RbPbBiSe3 [No. 11] was studied in ML-r2SCAN shifted to the HSE06 gap + SOC, where its 589 nm absorption coefficient due to k-conserving transitions equals 21.5 per μm.
Within ML-r2SCAN+rVV10, AuSbP2F12 [No. 14] is found to have a predicted aV (lowest direct gap) of 0.78 eV.
Within ML-r²SCAN, MgRh6Sb4 [P-6m2] is found to have a real relative permittivity (n² − k²) at 633 nm of 5.3.
Within ML-r²SCAN, CuAuGe [F-43m] is found to have an elastic stiffness constant C12 of 107 GPa.
ordered La3PI1.5Cl1.5N [No. 65] was studied in ML-HSE06, where its predicted smallest direct gap equals 1.94 eV.
AlFe2Cu4Pt11W4 [No. 12] was studied in ML-r²SCAN, where its lowest Drude plasma frequency equals 2.13 eV.
Al4Co27Pd6Rh [No. 189] was studied in ML-r²SCAN, where its DOS at EF equals 0.70 per eV per atom.
Within ML-r²SCAN, Rh3Pt3Sn2 [No. 47] (remark: probably metallic, and in good metals electrons carry most of the heat) is found to have a lower limit of lattice thermal conductivity of 0.88 W/m-K.